ML estimates for possibly hypothetical materials

We ran ML-r2SCAN+rVV10 on a-YZnOx (Y:Zn = 78:22) (remark: a learned potential made the glass) and found that its formation energy per atom (E_form) is -3.39 eV atom⁻¹.
We ran ML-r2SCAN+rVV10 on a-TiZnSiOx (Ti:Zn:Si = 65:25:10) (remark: a learned potential made the glass) and found that its formation energy per atom (E_form) is -2.95 eV atom⁻¹.
When a-Ge–As–Se (44 at.% Ge, 8 at.% As and 48 at.% Se) is calculated with ML-r2SCAN+rVV10 (remark: a learned potential made the glass), the formation energy per atom (E_form) is -0.11 eV atom⁻¹.
We ran ML-r2SCAN+rVV10 on a-TaYAlOx (Ta:Y:Al = 72:22:6) (remark: a learned potential made the glass) and found that its formation energy per atom (E_form) is -3.22 eV atom⁻¹.
When a-NbTiOx (Nb:Ti = 70:30) is calculated with ML-r2SCAN+rVV10 (remark: a learned potential made the glass), the formation energy per atom (E_form) is -2.97 eV atom⁻¹.
When amorphous Ta85Si15 is calculated with ML-DFT-r2SCAN (remark: a learned potential made the glass), the formation energy per atom (E_form) is -0.04 eV atom⁻¹.
We ran ML-r2SCAN+rVV10 on a-PbZrOx (Pb:Zr = 52:48) (remark: a learned potential made the glass) and found that its formation energy per atom (E_form) is -2.59 eV atom⁻¹.
We ran ML-r2SCAN+rVV10 on a-Hf–As–S (12 at.% Hf, 48 at.% As and 40 at.% S) (remark: a learned potential made the glass) and found that its formation energy per atom (E_form) is -0.35 eV atom⁻¹.
We ran ML-r2SCAN+rVV10 on amorphous Ni36As18Se46 (remark: a learned potential made the glass) and found that its formation energy per atom (E_form) is -0.23 eV atom⁻¹.
When a-Si-Sr-La-O-N (cation ratio Si:Sr:La = 54:27:19, N/(N+O) = 0.5) is calculated with ML-r2SCAN+rVV10 (remark: a learned potential made the glass), the formation energy per atom (E_form) is -2.29 eV atom⁻¹.
We ran ML-r2SCAN+rVV10 on a-SiLaYOx (Si:La:Y = 58:29:13) (remark: a learned potential made the glass) and found that its formation energy per atom (E_form) is -3.36 eV atom⁻¹.
When amorphous Ti47Sn40Mg13 oxide is calculated with ML-r2SCAN+rVV10 (remark: a learned potential made the glass), the formation energy per atom (E_form) is -2.66 eV atom⁻¹.
We ran ML-r2SCAN+rVV10 on a-HfInOx (Hf:In = 85:15) (remark: a learned potential made the glass) and found that its formation energy per atom (E_form) is -3.47 eV atom⁻¹.
When amorphous Si57Ga34H9 at 2.323 g/cm³ is calculated with ML-r2SCAN+rVV10 (remark: a learned potential made the glass), the formation energy per atom (E_form) is 0.20 eV atom⁻¹.
We ran ML-r2SCAN+rVV10 on a-Sn–P–Se (11 at.% Sn, 40 at.% P and 49 at.% Se) (remark: a learned potential made the glass) and found that its formation energy per atom (E_form) is -0.07 eV atom⁻¹.
When a-BSiMgOx (B:Si:Mg = 46:40:14) is calculated with ML-r2SCAN+rVV10 (remark: a learned potential made the glass), the formation energy per atom (E_form) is -2.76 eV atom⁻¹.